Values estimated by a neural network for real and hypothetical materials

We ran ML-r²SCAN on a (10$\bar{1}$1)-oriented surface of rhombohedral Ho1 O6 Rh1 Sr3 (No. 167) (remark: 4f levels left out) and found that its E$_{vac}$ − E$_{VBM}$ is 3.2 eV.

When Ga(010) in contact with rutile-structured RuO$_{2}$(101) is calculated with ML-r2SCAN+rVV10 (remark: this method failed a lab check), the ideal work of separation (W$_{sep}$) is 2.2 J m-2.

We ran ML-r²SCAN on monoclinic Ge3 N6 W1 (No. 4) and found that its high-frequency dielectric constant ε$_{∞}$ (r2SCAN) is 5.4.

When a (101)-oriented surface of tetragonal Co1 Pd1 Ti4 (No. 123) is calculated with ML-r²SCAN, the surface energy γ is 2.3 J m-2.

When amorphous Al69Hf24Ti7 oxide is calculated with ML-r2SCAN+rVV10 (remark: a learned potential made the glass), the formation energy E$_{f}$ is -3.4 eV atom⁻¹.

We ran ML-r²SCAN on Ba2TeO5 (I4mm) and found that its hole effective mass m$_{h}$* is 2.9 m_0.

When a (001)-oriented surface of monoclinic Ag1 Cs2 Rb1 (No. 11) is calculated with ML-r²SCAN, the surface energy γ is 0.1 J m-2.

We ran ML-r2SCAN+rVV10 on C12H10O2 (P21/c) and found that its compression modulus is 14 GPa.

We ran ML-r2SCAN+rVV10 with HSE06 band edges on a hexagonal ZrB$_{2}$(10$\bar{1}$1)/orthorhombic MgB$_{7}$(001) Schottky contact (remark: this method failed a lab check) and found that its electron injection barrier is 0.8 eV.

We ran ML-r2SCAN with HSE06 band edges on SiGe(100) contacted by Hf$_{5}$Si$_{3}$ (remark: this method failed a lab check) and found that its electron injection barrier is 0.5 eV.

We ran ML-r²SCAN on tetragonal Ir2 Mo1 Zn1 (No. 123) and found that its compression modulus is 271 GPa.

When tetragonal Ba1 F6 Na1 Tl1 (No. 102) is calculated with ML-HSE, the estimated bandgap is 5.6 eV.